Compound & Space group & System & Functional & Remark & Result \\
\hline
KCuMnS$_{2}$ & I-4m2 & S vacancy (V$_\text{S}$) & ML-r²SCAN+rVV10 with HSE06 band edges & further charges may be stable & (+1/0) thermodynamic transition level above the valence band edge 0.81 eV \\
MgGa$_{2}$SnN$_{4}$ & I-4 & Mg on the Sn site (Mg$_\text{Sn}$) & ML-r²SCAN with HSE06 band edges & further charges may be stable & (+1/0) thermodynamic transition level above the valence band edge 0.42 eV \\
BaZrO3/Ba0.5Sr0.5Sn0.25Ti0.75O3 on PbTiO3(001) & - & - & an ML model of a dielectric-dependent hybrid + SOC & this method failed a lab check & hole barrier from the first layer into the second layer -0.34 eV \\
cubic BaMoO$_{3}$(110)/monoclinic Al$_{2}$O$_{3}$(100) interface & - & - & ML-r²SCAN+rVV10 with HSE06 band edges & this method failed a lab check & E$_{c}$ − E$_{F}$ at the interface 2.88 eV \\